Estimates for ideal, clean interfaces

monoclinic Nb₂Se (001)/GaSe (0001) (P6₃/mmc) junction by estimated r²SCAN+rVV10 (remark: this method failed a lab check: work of separation) -> interface separation energy 0.49 J/m²
monoclinic TaSb₂ (201̄)/tetragonal Ba₂ZrO₄ (110) junction by estimated r²SCAN+rVV10 (remark: this method failed a lab check: work of separation) -> interface separation energy 1.01 J/m²
hexagonal HfB₂ (112̄0)/tetragonal Ir₃Si (001) junction by estimated r²SCAN+rVV10 -> interface separation energy 5.11 J/m²
trigonal CaZn₂As₂ (101̄1)/rhombohedral Sr₂NBr (101̄4) junction by estimated r²SCAN+rVV10 -> interface separation energy 0.91 J/m²
R-3m Bi(0001) on Fm-3m Xe(111) by estimated r²SCAN+rVV10 (remark: this method failed a lab check: work of separation) -> interface separation energy 0.19 J/m²
WSi-terminated W₅Si₃ (110) (W5Si3 structure)–Ag (111) interface by estimated r²SCAN+rVV10 (remark: this method has passed no lab check, and failed one on pairs that react) -> work of interfacial separation per unit area 2.81 J/m²
bcc Cs (111)/hexagonal Li₃P (101̄0) junction by estimated r²SCAN+rVV10 (remark: this method failed a lab check: work of separation) -> interface separation energy 0.29 J/m²
WC-type ZrTe (101̄1)/tetragonal NiSi₃P₄ (101) junction by estimated r²SCAN+rVV10 (remark: this method failed a lab check: work of separation) -> interface separation energy 2.31 J/m²
R-3m AgInO2(01-12) on F-43m BP(100) by estimated r²SCAN+rVV10 -> interface separation energy 2.69 J/m²
Pm-3n Nb3Ge(110) on Fd-3m YIr2(110) by estimated r²SCAN+rVV10 -> interface separation energy 6.29 J/m²
rhombohedral MoS₂ (0001)/InSe (0001) (P6̄m2) junction by estimated r²SCAN+rVV10 -> interface separation energy 0.27 J/m²
Pnnm PtGe2(010) on R-3m RbTmS2(10-14) by estimated r²SCAN+rVV10 (remark: this method failed a lab check: work of separation) -> interface separation energy 0.81 J/m²
triclinic In₄Sn₃O₁₂ (011̄)/trigonal PtS₂ (0001) junction by estimated r²SCAN+rVV10 -> interface separation energy 0.5 J/m²
trigonal SiTe₂ (011̄1)/hexagonal CuS (0001) junction by estimated r²SCAN+rVV10 -> interface separation energy 0.87 J/m²
Fd-3m ZnAl2O4(110) on I-42d CuBSe2(101) by estimated r²SCAN+rVV10 -> interface separation energy 1.17 J/m²
tetragonal CuAlS₂ (101)/cubic GaP (110) junction by estimated r²SCAN+rVV10 -> interface separation energy 0.66 J/m²
orthorhombic MoP₂ (010)/cubic Fe (110) junction by estimated r²SCAN+rVV10 -> interface separation energy 3.35 J/m²
B-terminated HfB₂ (0001) (aluminium diboride structure)–Co (0001) interface by estimated r²SCAN+rVV10 (remark: this method has passed no lab check, and failed one on pairs that react) -> work of interfacial separation per unit area 5.09 J/m²
cubic LaPt₂ (111)/β′-TaRu (110) junction by estimated r²SCAN+rVV10 -> interface separation energy 3.57 J/m²
rhombohedral ScCl₃ (0001)/cubic CsH (100) junction by estimated r²SCAN+rVV10 -> interface separation energy 0.22 J/m²
tetragonal InGaAs₂ (100) [zincblende (110)]/hexagonal AgCoO₂ (101̄0) junction by estimated r²SCAN+rVV10 -> interface separation energy 0.95 J/m²
rhombohedral BiI₃ (0001)/trigonal ZrS₂ (0001) junction by estimated r²SCAN+rVV10 -> interface separation energy 0.21 J/m²
C15 YRh₂ (100)/cubic ZrB₁₂ (100) junction by estimated r²SCAN+rVV10 -> interface separation energy 4.49 J/m²
Cmcm ScSi(001) on Pnma TiSi(001) by estimated r²SCAN+rVV10 -> interface separation energy 2.09 J/m²